Rough figures, taken from calculations and perturbed at random

Within approximate DFT-HSE06, Lu on Hf's site next to interstitial Cu in monoclinic HfO2 (space group P21/c) is found to have an E_b for Lu_Hf^- + Cu_i^- ⇌ (Lu_Hf–Cu_i)^2- (positive if bound) of -0.2 eV.